Task: estimate the ML-r²SCAN+D3 result for glassy Ga18Ge25Se57 (remark: a learned potential made the glass).
Answer: predicted bandgap without tail states 1.78 eV

Task: estimate the ML-DFT (r2SCAN) result for Yb deposited on GaSb(110).
Answer: interfacial energy -2.41 J/m^2

Task: estimate the ML-DD-RSH-CAM with spin-orbit coupling result for Mg2SnGeO4 (R3c).
Answer: predicted Eg 3.39 eV

Task: estimate the ML-DFT (r2SCAN) result for CaY2Cu6 (P6/mmm).
Answer: predicted Eg 0.00 eV

Q: What does ML-DFT (r2SCAN) give for amorphous Y52Se48 oxynitride with 38% N (remark: a learned potential made the glass)?
A: The formation energy per atom is -2.08 eV per atom.

Task: estimate the ML-DFT (r2SCAN) result for monoclinic Ta7BiP (C2/m, No. 12).
Answer: Drude plasma energy ħΩ_p 2.54 eV

Q: What does ML-r²SCAN+rVV10 give for Ir(111) on MoSi2(110) (molybdenum disilicide structure) (remark: this method failed a lab check)?
A: The work of separation W_sep is 5.07 J/m^2.

Task: estimate the ML model of the study of adsorption in HSE06+D4 (starting from r²SCAN's structures) result for the (102) surface of VNi15Sb4 (P4/mmm).
Answer: E_ads of CO (HSE06+D4) -2.31 eV

Q: What does ML-hybrid DFT (HSE06) give for tetragonal Sr2GeO4 (I4/mmm, No. 139)?
A: The high-frequency relative permittivity is 3.59.

Q: What does ML-r²SCAN with HSE06's shift give for glassy In0.78W0.13Zn0.09O1.65 (remark: a learned potential made the glass; this method failed a lab check)?
A: The predicted Tauc-plot optical bandgap is 2.87 eV.

Task: estimate the ML-r²SCAN+rVV10 result for Sc(0001) on top of WB(112) (remark: this method failed a lab check).
Answer: work of separation W_sep 4.22 J/m^2

Q: What does ML-hybrid DFT (HSE06) give for cubic SiB53 (F-43m, No. 216)?
A: The E_form is -0.03 eV per atom.

Q: What does ML-r²SCAN+rVV10 give for rhombohedral Mg7TeBr12 (R-3, No. 148)?
A: The electron effective mass is 0.32 m₀.

Task: estimate the ML model of a learned potential result for glassy Ge36Se20Si18Te26.
Answer: mass per unit volume 4.48 g/cm3

Task: estimate the ML-r²SCAN+U result for Bi2CoO5 (P1) (at 300 K).
Answer: lattice thermal conductivity κ_pure of isotopically pure material 1.75 W/(m K)

Task: estimate the ML-DFT (r2SCAN) result for the (31-1) surface of Ba2LaAsO6 (C2/m) (from the bulk band edges).
Answer: VBM depth below vacuum 5.68 eV